Estimates, from a fitted model

For each compound: ML-estimated direct gap E_g^d [electron volts]; ML-estimated polycrystalline shear modulus [GPa]; ML-estimated thermal conductivity [W/(m K)]
Zn3SbN | 0.76 35 3.3
CdGaSbTe | 1.07 22 4.2
OS3Sn4 [Pnma] | 1.38 21 1.2
YTeI | 2.33 13 1.9
CuDyBaSe3 | 2.14 27 1.1
Ge4NiAs4 | 0.77 42 3.4
VAg3Se4 | 1.50 9 0.75
MoLaN3 | 1.91 74 7.6
Si0.94Ge0.06H3I | 4.75 4.5 1.8
LuSCl | 4.57 19 3.9
FeGaS3 | 1.29 25 3.8
Te0.98Se0.02 | 0.53 16 1.5
Sn3As4 | 0.67 29 13
Sn4Cu3CaO12 | 2.86 90 4.4
LiCoSe2 [R-3m] | 0.85 31 2.7
SrDyAgS3 | 2.86 31 1.2